Neural-network predictions for known or invented materials (not calculations).

## BaZrN$_2$ (001) surface (P4/nmm, No. 129)
ML-r2SCAN results
specific surface energy: 0.6 J m-2

## NpSb (P4/mmm, No. 123)
ML-PBEsol + SOC results
electron-phonon resistivity at 300 K: 50 uOhm cm

## amorphous Co$_{0.79}$Hf$_{0.11}$Si$_{0.05}$B$_{0.05}$
ML-r2SCAN results
remark: a learned potential made the glass
density ρ: 9.7 g/cc

## a-SiO$_2$/a-HfO$_2$ interface with Na–Sr oxide interlayer (cation ratio 75:25)
ML-r2SCAN results
remark: a learned potential made the glass; this method failed a lab check; the HfO2 is largely crystalline
threshold-voltage change (ΔV$_{TH}$): -1.53 V

## amorphous Si74Na17Cu9 oxynitride with 11% N
ML-r2SCAN+rVV10 results
remark: a learned potential made the glass
Young's modulus: 70 GPa

## bilayer Hf5P2Te4
ML-r2SCAN+rVV10 results
remark: this method failed a lab check
energy per unit area required to separate the layers: 0.38 J m-2

## AgZnPO4 (P21/c), Mn on Zn's site
ML-HSE06 results
remark: further charges may be stable
(+/0) thermodynamic transition level above the valence band edge: 0.4 eV

## monolayer h-BN on ZrSiTe
ML-r2SCAN+rVV10 with HSE06 band edges results
remark: this method failed a lab check
n-type Schottky barrier: 3.7 eV

## Sr$_3$AlGa$_6$CuTe$_{14}$ (Pm, No. 6)
ML-r2SCAN and r2SCAN+rVV10 results
ion-clamped dielectric constant: 8

## amorphous Ge oxynitride with 32% N
an ML model of a learned potential results
density ρ: 3.8 g/cc

## BaCuScTe$_3$ (Cmcm, No. 63)
ML-r2SCAN results
ε(0): 21

## orthorhombic Ni$_3$(AsO$_4$)$_2$
ML-r2SCAN+U results
bulk modulus: 151 GPa

## Mg$_2$Zn$_3$Se$_4$S (11-20) surface (R3m, No. 160)
ML-r2SCAN+rVV10 results
specific surface energy: 0.6 J m-2

## amorphous Ge$_{0.09}$Sb$_{0.28}$S$_{0.63}$
ML-r2SCAN results
remark: a learned potential made the glass
DC dielectric constant: 14

## Ba15Cu8SnO24 (C2)
ML-r2SCAN+U results
heat of formation: -2.2 eV atom⁻¹

## amorphous Si44Y40Ta11Ti5 oxide
ML-HSE06 results
remark: a learned potential made the glass
predicted band gap (tail states included): 4.9 eV